Estimates, from a fitted model

ML-estimated energy gap [eV]
ZnIn2Se0.5Te3.5 is 1.45
LaRbSiSe4 is 2.97
CuEuAsSe4 is 1.04
TmB66 is 0.88
Cr0.1Al0.9VTe2O8 is 2.52
Rb2Mo3S0.5Se0.5O13 is 2.99
Sr2As3 is 1.03
Cu0.1Na1.9Ti6O13 is 2.93
InY3S6 is 2.25
CaMn0.3Cu0.7Ge2O6 is 2.87
ZnC2O2N2 is 4.98
Pnma NiTb2SrO5 is 2.47
ZnAgCsS2 is 3.06
Be0.99In0.01Te is 2.79
Cs3Sb0.9Bi1.1Cl9 is 2.82
PdLi2I4 is 1.53